Machine-learning estimates, not calculations

## Ba(110) on LaPO4(001) (monazite structure)
ML-estimated r2SCAN+rVV10 results
remark: this method failed a lab check: a work of adhesion's change between two substrates
work of separation: 0.84 J/m²

## P4̄2₁c Pd₄Se(001)/Fd3̄m YRh₂(100)
ML-estimated r2SCAN+rVV10 results
work of separation: 4.47 J/m²

## P6/mmm YCu₅(101̄0)/Cmcm niobium monoboride (010)
ML-estimated r2SCAN+rVV10 results
work of separation: 3.89 J/m²

## I4/mmm indium(101)/Fm3̄m thorium monophosphide (100)
ML-estimated r2SCAN+rVV10 results
work of separation: 1.19 J/m²

## Im3̄m tantalum(110)/Fm3̄m sodium bromide (100)
ML-estimated r2SCAN+rVV10 results
remark: this method failed a lab check: work of separation
work of separation: 0.4 J/m²

## Pm3̄m TiRu(111)/P6₃mc zinc sulfide (0001)A
ML-estimated r2SCAN+rVV10 results
remark: this method failed a lab check: work of separation
work of separation: 2.24 J/m²

## I4/mmm NbGa₃(001)/Fm3̄m cobalt(100)
ML-estimated r2SCAN+rVV10 results
work of separation: 3.56 J/m²

## Pnma SrZnO2(001) on Cmc21 BaMgF4(010)
ML-estimated r2SCAN+rVV10 results
work of separation: 1.09 J/m²

## I4/mmm indium(110)/C2/m Ga₄GeO₈(001)
ML-estimated r2SCAN+rVV10 results
remark: this method failed a lab check: work of separation
work of separation: 0.94 J/m²

## Fd3̄m silicon(100)/I4/mcm potassium azide (001)
ML-estimated r2SCAN+rVV10 results
work of separation: 0.9 J/m²

## I4/mmm TiGa₃(112)/Fm3̄m lanthanum monotelluride (100)
ML-estimated r2SCAN+rVV10 results
work of separation: 1.34 J/m²

## B-terminated titanium diboride (0001) with a titanium nitride (001) overlayer
ML-estimated r2SCAN+rVV10 results
remark: this method has passed no lab check, and failed one on pairs that react
work of separation: 2.77 J/m²

## P4/mmm MnIr(112)/Fm3̄m K₂Pt(110)
ML-estimated r2SCAN+rVV10 results
remark: this method failed a lab check: work of separation
work of separation: 1.98 J/m²

## CuPd(110) on NiSi2(111) (fluorite structure)
ML-estimated r2SCAN+rVV10 results
remark: this method has passed no lab check, and failed one on pairs that react
work of separation: 3.5 J/m²

## I4/mcm copper dialuminide (101)/P2₁3 PtAl(100)
ML-estimated r2SCAN+rVV10 results
work of separation: 2.88 J/m²

## I4/mmm TiGa3(112) on P-4m2 Si3Ge(112) [diamond structure (110)]
ML-estimated r2SCAN+rVV10 results
remark: this method failed a lab check: work of separation
work of separation: 2.31 J/m²

## P4₂/mnm ruthenium dioxide (100)/F4̄3m zinc telluride (110)
ML-estimated r2SCAN+rVV10 results
remark: this method failed a lab check: work of separation
work of separation: 0.91 J/m²

## R3̄m SrSn₂As₂(0001)/Fm3̄m titanium carbide (100)
ML-estimated r2SCAN+rVV10 results
work of separation: 0.74 J/m²

## Fm3̄m lead(111)/Pnnm iron diphosphide (010)
ML-estimated r2SCAN+rVV10 results
remark: this method failed a lab check: work of separation
work of separation: 1.23 J/m²

## Ama2 Sr₂SnS₄(100)/R3̄m RbSmS₂(0001)
ML-estimated r2SCAN+rVV10 results
work of separation: 0.68 J/m²

## Pm-3m VRh3(110) on P63/mmc NiSb(10-10)
ML-estimated r2SCAN+rVV10 results
work of separation: 4 J/m²

## P63/mmc ZrNi3(10-11) on I4/mmm Pt2Si(100)
ML-estimated r2SCAN+rVV10 results
work of separation: 3.86 J/m²

## Im3̄m sodium(111)/R3m indium monoselenide (0001)
ML-estimated r2SCAN+rVV10 results
remark: this method failed a lab check: work of separation
work of separation: 0.54 J/m²

## Cmcm SrSn(010)/Pnma diniobium carbide (100)
ML-estimated r2SCAN+rVV10 results
work of separation: 2.07 J/m²

## Pm-3m NdHg(110) on Fd-3m PrPt2(110)
ML-estimated r2SCAN+rVV10 results
work of separation: 2.76 J/m²

## P63/m Nb3Se4(10-10) on Pnma ScAlO3(100)
ML-estimated r2SCAN+rVV10 results
remark: this method failed a lab check: work of separation
work of separation: 1.3 J/m²

## Pnma molybdenum digermanide (001)/Pnma barium carbonate (001)
ML-estimated r2SCAN+rVV10 results
remark: this method failed a lab check: work of separation
work of separation: 0.73 J/m²

## N-terminated Ti₃AlN(001) with a silver(001) overlayer
ML-estimated r2SCAN+rVV10 results
remark: this method has passed no lab check, and failed one on pairs that react
work of separation: 1.89 J/m²

## R3̄m Pt₃Te₄(0001)/P2₁/m Ir₄Si₅(100)
ML-estimated r2SCAN+rVV10 results
work of separation: 1 J/m²

## Pmc2₁ InGaN₂(010) [wurtzite (10-10)]/P6₃mc gallium nitride (0001)B
ML-estimated r2SCAN+rVV10 results
work of separation: 2.96 J/m²

## Fd3̄m silicon(100)/I4/mmm CsAuCl₃(001)
ML-estimated r2SCAN+rVV10 results
work of separation: 0.44 J/m²

## R-3m KDyS2(10-14) on Cmc21 BaMgF4(010)
ML-estimated r2SCAN+rVV10 results
work of separation: 0.74 J/m²